Estimates from a network trained on simulations

| Formula | Space group | Case | Method | Remark | Result |
|---|---|---|---|---|---|
| HgCd$_{3}$S$_{4}$ | P$\bar{4}$3m | interstitial H atom | an ML model of the study of a defect (r2SCAN+rVV10, against HSE06's band edges) | further charges may be stable | formation energy of the defect with the Fermi level at mid-gap, under growth conditions that favour it 0.90 eV |
| LaScO4 | P2/c | O vacancy | an ML model of the study of a defect (r2SCAN, against HSE06's band edges) | further charges may be stable | formation energy of the defect with the Fermi level at mid-gap, under growth conditions that favour it 0.32 eV |
| K$_{2}$Pt | Fm$\bar{3}$m | Au dopant on a K site, optimal growth conditions for forming the defect | ML-r2SCAN with HSE06 band edges | further charges may be stable | defect formation enthalpy with the Fermi energy at midgap 1.01 eV |
| Na2ThN2 | P-3m1 | interstitial N, in the growth that favours it most | ML-r2SCAN with HSE06 band edges | further charges may be stable | defect formation enthalpy with the Fermi energy at midgap 2.13 eV |
| ZnBeTe2 | R3m | interstitial H | an ML model of the study of a defect (r2SCAN, against HSE06's band edges) | further charges may be stable | formation energy of the defect with the Fermi level at mid-gap, under growth conditions that favour it 1.40 eV |
| La3SbSe3 | P2/c | interstitial Se, in the growth that favours it most | ML-r2SCAN with HSE06 band edges | further charges may be stable | defect formation enthalpy with the Fermi energy at midgap 1.78 eV |
| K$_{2}$CdO$_{2}$ | Pbcn | N dopant on an O site, optimal growth conditions for forming the defect | ML-r2SCAN with HSE06 band edges | further charges may be stable | defect formation enthalpy with the Fermi energy at midgap 3.02 eV |
| BeS | F-43m | V on Be's site, in the growth that favours it most | ML-r2SCAN with HSE06 band edges | further charges may be stable | defect formation enthalpy with the Fermi energy at midgap 1.86 eV |
| In2O(PO4) | P-1 | interstitial H, in the growth that favours it most | ML-r2SCAN with HSE06 band edges | further charges may be stable | defect formation enthalpy with the Fermi energy at midgap 0.59 eV |
| CaSiO$_{3}$ (calcium metasilicate) | P$\bar{1}$ | Li dopant on a Ca site, optimal growth conditions for forming the defect | ML-r2SCAN with HSE06 band edges | further charges may be stable | defect formation enthalpy with the Fermi energy at midgap 0.23 eV |
| LuBi$_{3}$O$_{6}$ | R$\bar{3}$ | Si dopant on a Bi site, optimal growth conditions for forming the defect | ML-r2SCAN with HSE06 band edges | further charges may be stable | defect formation enthalpy with the Fermi energy at midgap 1.83 eV |
| Ca3Ga4O9 | Cmm2 | interstitial H | an ML model of the study of a defect (r2SCAN, against HSE06's band edges) | further charges may be stable | formation energy of the defect with the Fermi level at mid-gap, under growth conditions that favour it 0.04 eV |